Estimated by a model fitted to DFT

We ran ML-estimated r²SCAN on La_i diffusion in zinc-blende ZnS (3+ charge state) and found that its migration barrier is 1.29 eV.

When the Be_i–Fe_Ti pair in anatase (TiO2) is calculated with surrogate HSE06, the Eb (neutral pair from neutral constituents, energy released on pairing) is 3.11 eV.

When the La_Hf–As_O pair in monoclinic ordered Hf0.5Zr0.5O2 [Pc] (alloy with ordered site occupancy) is calculated with surrogate HSE06, the Eb (neutral pair from neutral constituents, energy released on pairing) is 2.42 eV.

When the Cu_i–O_Si pair in diamond cubic Si is calculated with surrogate HSE06, the Eb ((O_Si–Cu_i)^-1 from O_Si^-1 + Cu_i^0, energy released on pairing) is 1.69 eV.